A fitted model's guesses for possibly hypothetical materials (not simulated directly).

ML-r2SCAN meta-GGA predicts that Cd3Ru/amorphous HfO2 (remark: a learned potential made the glass; this method failed a lab check) has an effective work function of 3.79 eV.
ML-r2SCAN meta-GGA predicts that AlCr/amorphous ZrO2, interfacial oxygen 7 nm⁻² (remark: a learned potential made the glass; this method failed a lab check) has an effective work function of 3.75 eV.
ML-r2SCAN meta-GGA predicts that Fe3Tc on amorphous HfO2 with 7 O/nm² between them (remark: a learned potential made the glass; this method failed a lab check) has an effective work function of 4.94 eV.
ML-r2SCAN meta-GGA gives Ba3Re/amorphous ZrO2 (remark: a learned potential made the glass; this method failed a lab check) an effective work function of 3.52 eV.
ML-r2SCAN meta-GGA gives crystalline W3ZrN4/amorphous HfO2 (remark: a learned potential made the glass; this method failed a lab check) an effective work function of 4.43 eV.
ML-r2SCAN meta-GGA predicts that Pd3Ti/amorphous ZrO2 (remark: a learned potential made the glass; this method failed a lab check) has an effective work function of 4.29 eV.
ML-r2SCAN meta-GGA gives crystalline Hf3WC4/amorphous HfO2 (remark: a learned potential made the glass; this method failed a lab check) an effective work function of 3.96 eV.
ML-r2SCAN meta-GGA predicts that Au3Al/amorphous Al2O3, interfacial oxygen 7 nm⁻² (remark: a learned potential made the glass; this method failed a lab check) has an effective work function of 5.53 eV.
ML-r2SCAN meta-GGA predicts that Ni3Cr/amorphous Al2O3 (remark: a learned potential made the glass; this method failed a lab check) has an effective work function of 4.42 eV.
ML-r2SCAN meta-GGA predicts that largely disordered MoTi/amorphous ZrO2, interfacial oxygen 2 nm⁻² (remark: a learned potential made the glass; this method failed a lab check) has an effective work function of 3.69 eV.
ML-r2SCAN meta-GGA gives crystalline Zr3TiC4/amorphous Al2O3 (remark: a learned potential made the glass; this method failed a lab check) an effective work function of 4.31 eV.
ML-r2SCAN meta-GGA gives Pb on amorphous SiO2 (remark: a learned potential made the glass; this method failed a lab check) an effective work function of 3.89 eV.